ML estimates for known or invented materials (not calculations):

When the (201) UBa₂S₆ surface (P4₂/nmc, no. 137) is calculated with ML-r2SCAN+rVV10, the ionization potential is 4.4 eV.

When the (001) Ga₂Cs₂Ge₆S₅O₁₁ surface (P1̄, no. 2) is calculated with ML-DFT (r2SCAN), the ionization potential is 5.3 eV.

When the (132̄) CaLi₂Br₄ surface (C2/m, no. 12) is calculated with ML-r2SCAN+rVV10, the ionization potential is 7.2 eV.

We ran ML-DFT (r2SCAN) on the (0001) ScLiS₂ surface (P3̄m1, no. 164) and found that its ionization potential is 4.2 eV.

We ran ML-DFT (r2SCAN) on the (111̄) GeTe₂O₈ surface (P1̄, no. 2) and found that its ionization potential is 7.8 eV.

When the (100) surface of In4SnTe4 (Pa-3) is calculated with ML-DFT (r2SCAN), the ionization potential is 5.2 eV.

When the (0001) surface of KHg2AlTe4 (P3121) is calculated with ML-DFT (r2SCAN), the ionization potential is 4.7 eV.

When the (211) Mn₂Al₂O₇ surface (Fd3̄m, no. 227) is calculated with ML-DFT (r2SCAN), the ionization potential is 6.4 eV.